hexagonal TiB2(10-11) on trigonal Te(10-10)
functional: ML-r2SCAN+rVV10 with HSE06 band edges
remark: this method failed a lab check
φBn: 0.32 eV

hexagonal Cd(10-10) on zinc-blende ZnTe(100)
functional: ML-r2SCAN+rVV10 with HSE06 band edges
remark: this method failed a lab check
φBn: 1.38 eV

rhombohedral LiPb(10-11) on monoclinic BiVO4(11-1)
functional: ML-r2SCAN+rVV10 with HSE06 band edges
remark: this method failed a lab check
φBn: 0.20 eV

Pm-3n W(110) on F-43m AlSb(100)
functional: ML-r2SCAN+rVV10 with HSE06 band edges
remark: this method failed a lab check
φBn: 1.06 eV